Machine-learning estimates, not calculations

Formula  Method  Interface separation energy [J m⁻²]
I-43d Bi4Si3O12(110) on Fd-3m Lu2Sn2O7(110)  ML-predicted r²SCAN+rVV10  0.88